Neural-network predictions for possibly hypothetical materials

ML-r2SCAN with hybrid band edges predicts that a film of B0.6Ga0.4Se1.29N0.14 on Si3Ge (remark: a learned potential made the glass; this method failed a lab check) has a conduction band discontinuity (B0.6Ga0.4Se1.29N0.14 relative to Si3Ge) of 1.60 eV. ML-r2SCAN with hybrid band edges gives a film of Ti0.7P0.3O1.56N0.39 on GaN (remark: a learned potential made the glass; this method failed a lab check) a conduction band discontinuity (Ti0.7P0.3O1.56N0.39 relative to GaN) of 0.93 eV. ML-r2SCAN with hybrid band edges gives a film of Ta0.6Zr0.4O2.3 on Si (remark: a learned potential made the glass; this method failed a lab check) a conduction band discontinuity (Ta0.6Zr0.4O2.3 relative to Si) of 0.78 eV. ML-r2SCAN with hybrid band edges, after melting in r2SCAN predicts that a film of Zr2Sc2O7 on InGaAs2 (remark: this method failed a lab check) has a conduction band discontinuity (Zr2Sc2O7 relative to InGaAs2) of 2.55 eV. ML-r2SCAN with hybrid band edges predicts that a film of Sc0.7Tb0.3O1.5 on 4H-SiC (remark: a learned potential made the glass; this method failed a lab check; 4f levels left out) has a conduction band discontinuity (Sc0.7Tb0.3O1.5 relative to 4H-SiC) of 0.38 eV. ML-r2SCAN with hybrid band edges gives a film of Hf0.6Si0.4O1.71N0.19 on 3C-SiC (remark: a learned potential made the glass; this method failed a lab check) a conduction band discontinuity (Hf0.6Si0.4O1.71N0.19 relative to 3C-SiC) of 2.55 eV. ML-r2SCAN with hybrid band edges gives a film of Si0.8Tm0.2O1.16N0.5 on GaN (remark: a learned potential made the glass; this method failed a lab check; 4f levels left out) a conduction band discontinuity (Si0.8Tm0.2O1.16N0.5 relative to GaN) of 2.94 eV. ML-r2SCAN with hybrid band edges predicts that amorphous Hf0.8Ga0.2O1.9 on InGaAs2 (remark: a learned potential made the glass; this method failed a lab check) has a conduction band discontinuity (Hf0.8Ga0.2O1.9 relative to InGaAs2) of 2.66 eV. ML-r2SCAN with hybrid band edges predicts that a film of Si0.6Lu0.4O1.8 on 4H-SiC (remark: a learned potential made the glass; this method failed a lab check) has a conduction band discontinuity (Si0.6Lu0.4O1.8 relative to 4H-SiC) of 1.79 eV. ML-r2SCAN with hybrid band edges gives a film of Rh0.6Nb0.4O1.9 on GaN (remark: a learned potential made the glass; this method failed a lab check) a conduction band discontinuity (Rh0.6Nb0.4O1.9 relative to GaN) of 0.66 eV. ML-r2SCAN with hybrid band edges gives amorphous Be0.7Mg0.3O1 on 4H-SiC (remark: a learned potential made the glass; this method failed a lab check) a conduction band discontinuity (Be0.7Mg0.3O1 relative to 4H-SiC) of 1.32 eV. ML-r2SCAN with hybrid band edges predicts that a film of Zr0.7Al0.3O1.35N0.34 on ML MoS2 (remark: a learned potential made the glass; this method failed a lab check) has a conduction band discontinuity (Zr0.7Al0.3O1.35N0.34 relative to MoS2) of 1.73 eV. ML-r2SCAN with hybrid band edges predicts that a film of Ti0.8Al0.2O1.9 on Si (remark: a learned potential made the glass; this method failed a lab check) has a conduction band discontinuity (Ti0.8Al0.2O1.9 relative to Si) of 0.17 eV. ML-r2SCAN with hybrid band edges gives amorphous B0.7Hf0.3O1.41N0.16 on GaN (remark: a learned potential made the glass; this method failed a lab check) a conduction band discontinuity (B0.7Hf0.3O1.41N0.16 relative to GaN) of 3.21 eV. ML-r2SCAN with hybrid band edges gives a film of Hf0.6Mg0.4O1.6 on ML WSe2 (remark: a learned potential made the glass; this method failed a lab check) a conduction band discontinuity (Hf0.6Mg0.4O1.6 relative to WSe2) of 2.14 eV. ML-r2SCAN with hybrid band edges gives a film of Sn0.9Ti0.1O1.22N0.52 on GaN (remark: a learned potential made the glass; this method failed a lab check) a conduction band discontinuity (Sn0.9Ti0.1O1.22N0.52 relative to GaN) of -0.60 eV. ML-r2SCAN with hybrid band edges gives a film of Al0.9Si0.1N1.03 on GaN (remark: a learned potential made the glass; this method failed a lab check) a conduction band discontinuity (Al0.9Si0.1N1.03 relative to GaN) of 1.13 eV. ML-r2SCAN with hybrid band edges predicts that amorphous Zr0.6Ga0.4O1.8 on 4H-SiC (remark: a learned potential made the glass; this method failed a lab check) has a conduction band discontinuity (Zr0.6Ga0.4O1.8 relative to 4H-SiC) of 0.36 eV. ML-r2SCAN with hybrid band edges gives a film of Ta0.8Y0.2O2.3 on GaN (remark: a learned potential made the glass; this method failed a lab check) a conduction band discontinuity (Ta0.8Y0.2O2.3 relative to GaN) of 1.41 eV. ML-r2SCAN with hybrid band edges predicts that a film of La0.6Sc0.4O1.5 on Si (remark: a learned potential made the glass; this method failed a lab check) has a conduction band discontinuity (La0.6Sc0.4O1.5 relative to Si) of 1.81 eV. ML-r2SCAN with hybrid band edges predicts that amorphous Y0.8Ti0.2O1.6 on monolayer WS2 (remark: a learned potential made the glass; this method failed a lab check) has a conduction band discontinuity (Y0.8Ti0.2O1.6 relative to WS2) of 2.80 eV. ML-r2SCAN with hybrid band edges gives a film of HfxZr1−xO2 (x = 0.6) on SiGe (remark: a learned potential made the glass; this method failed a lab check) a conduction band discontinuity (Hf0.6Zr0.4O2 relative to SiGe) of 1.78 eV. ML-r2SCAN with hybrid band edges predicts that a film of HfxGe1−xO2 (x = 0.8) on InP (remark: a learned potential made the glass; this method failed a lab check) has a conduction band discontinuity (Hf0.8Ge0.2O2 relative to InP) of 2.54 eV. ML-r2SCAN with hybrid band edges gives amorphous Al0.5Ta0.5O1.22N0.52 on InAs (remark: a learned potential made the glass; this method failed a lab check) a conduction band discontinuity (Al0.5Ta0.5O1.22N0.52 relative to InAs) of 2.43 eV.